{"compound": "Pt2Si on 3C-SiC(110)", "method": "ML-r²SCAN with HSE06 band edges", "remark": "this method failed a lab check", "Schottky barrier Φn [eV]": 0.55}
{"compound": "NiZn contact on 3C-SiC(001)", "method": "ML-r²SCAN with HSE06 band edges", "remark": "this method failed a lab check", "Schottky barrier Φn [eV]": 0.64}
{"compound": "ScRu contact on In2AsP(001)", "method": "ML-r²SCAN with HSE06 band edges", "remark": "this method failed a lab check", "Schottky barrier Φn [eV]": -0.24}
{"compound": "YPb3 on AlGaN2(000-1)", "method": "ML-r²SCAN with HSE06 band edges", "remark": "this method failed a lab check", "Schottky barrier Φn [eV]": 1.78}
{"compound": "ScP contact on H-terminated diamond(110)", "method": "ML-r²SCAN with HSE06 band edges", "remark": "this method failed a lab check", "Schottky barrier Φn [eV]": 4.61}
{"compound": "Rh contact on α-Ga2O3(0001)", "method": "ML-r²SCAN with HSE06 band edges", "remark": "this method failed a lab check", "Schottky barrier Φn [eV]": 1.51}
{"compound": "Au3Zn on O-terminated diamond(001)", "method": "ML-r²SCAN with HSE06 band edges", "remark": "this method failed a lab check", "Schottky barrier Φn [eV]": 2.98}
{"compound": "ScPt3 contact on AlSb(001)", "method": "ML-r²SCAN with HSE06 band edges", "remark": "this method failed a lab check", "Schottky barrier Φn [eV]": 0.98}